Every entry in this file is a machine-learned estimate of what the listed functional would return, not a calculated or measured result. Some random noise has been added.

Surrogate r2SCAN relaxed work of separation (impurity left on the energetically preferred surface) for the Cu(111)/paratellurite-type TeO2(101) boundary decorated with 8.1 F atoms per square nanometre (remark: not checked against measurements): 0.3 J/m².
Checked the surrogate r2SCAN work of separation (relaxed separated slabs minus the joined interface, per unit area, with the impurity on its preferred side) for a layer of NiAl(110) on a substrate of TaB(111) (CrB structure) with 13.1 atoms/nm² of O sandwiched between them (remark: not checked against measurements) and got about 1.20 J/m2.
Surrogate r2SCAN puts the relaxed work of separation (impurity left on the energetically preferred surface) for an interface holding 0.44 ML of F between NiAl(110) and NiSi(111) (MnP structure) (remark: not checked against measurements) at 0.9 J/m².
In the case of a layer of Cu(111) on a substrate of Hf-ended aluminium diboride-type HfB2(0001) with 9.2e14 N atoms per square centimetre sandwiched between them (remark: this method has passed no lab check, and failed one on pairs that react), the relaxed separation energy per unit area from surrogate r2SCAN+rVV10 is 2.4 J/m².
Question: For the Cr(110)-on-fluorite-type CaF2(111) interface carrying 7.9 atoms/nm² of C (remark: this method failed a lab check: a work of adhesion's change between two substrates), what is the relaxed work of separation (cost per unit area of detaching the film, with the impurity on the more favourable face) in surrogate r2SCAN+rVV10? Answer: 0.6 J/m2.
Note that the surrogate r2SCAN relaxed work of separation for an overlayer of Bi(0001) on Mo2C(111) (ζ-Fe2N structure) with H at 12.9 atoms per nm² at the buried interface (remark: not checked against measurements) is 0.1 J/m2.
The relaxed work of separation (cost per unit area of detaching the film, with the impurity on the more favourable face) for Co(0001) on In2O3(11-20) (corundum structure) with S at 0.43 monolayer coverage where the two meet (remark: not checked against measurements), according to surrogate r2SCAN, is 0.2 J/m2.
For an interface holding a sheet density of 4.0e14 H atoms per cm² between Mg(0001) and B-ended aluminium diboride-type VB2(0001) (remark: not checked against measurements), we find the surrogate r2SCAN film-substrate work of separation (including relaxation, with the impurity remaining on the surface where it is more stable) to be 2.1 J/m2.
